Estimates for ideal, clean interfaces

Crystal & Functional & Remark & Interfacial work of separation [J m⁻²] \\
\hline
tetragonal BaSe$_{3}$(100)/rhombohedral RbSmSe$_{2}$(0001) & ML-estimated r2SCAN+rVV10 & - & 0.51 \\
R-3c AlF3(01-12) on P63/mmc BaAgSb(10-10) & ML-estimated r2SCAN+rVV10 & - & 0.36 \\
cubic YIr$_{2}$(100)/hexagonal Ru(10$\bar{1}$0) & ML-estimated r2SCAN+rVV10 & - & 4.43 \\
rhombohedral Pt$_{3}$Te$_{4}$(0001)/tetragonal Hf$_{3}$Te$_{2}$(001) & ML-estimated r2SCAN+rVV10 & - & 0.36 \\
tetragonal VNi$_{3}$(101)/antiperovskite Ti$_{3}$AlN(100) & ML-estimated r2SCAN+rVV10 & - & 4.39 \\
α-Pt$_{2}$Si(101)/cubic Fe(100) & ML-estimated r2SCAN+rVV10 & - & 3.31 \\
La(001) bonded to NiSi(210) & ML-estimated r2SCAN+rVV10 & this method has passed no lab check, and failed one on pairs that react & 3.17 \\
P-6m2 MoC(11-20) on R-3m B13C2(01-12) & ML-estimated r2SCAN+rVV10 & - & 5.03 \\
CuAu(101) bonded to SnO$_{2}$(110) & ML-estimated r2SCAN+rVV10 & this method failed a lab check: a work of adhesion's change between two substrates & 1.42 \\
trigonal InSiTe$_{3}$(0001)/scheelite-type HfGeO$_{4}$(112) & ML-estimated r2SCAN+rVV10 & - & 0.37 \\
orthorhombic Pd$_{2}$B(101)/hexagonal Ti(10$\bar{1}$1) & ML-estimated r2SCAN+rVV10 & - & 4.42 \\
cubic CoAl(100)/hexagonal TiB$_{2}$(10$\bar{1}$2) & ML-estimated r2SCAN+rVV10 & - & 5.81 \\
fcc Rh(100)/Pu2C3-type Y$_{2}$C$_{3}$(100) & ML-estimated r2SCAN+rVV10 & - & 3.62 \\
cubic ZnSe(100)/cubic KZnF$_{3}$(110) & ML-estimated r2SCAN+rVV10 & - & 0.49 \\
tetragonal SnF$_{4}$(001)/trigonal MgAl$_{2}$C$_{2}$(0001) & ML-estimated r2SCAN+rVV10 & - & 1.23 \\
Pnma Ni3B(010) on I-42d SiO2(101) & ML-estimated r2SCAN+rVV10 & this method failed a lab check: work of separation & 2.28 \\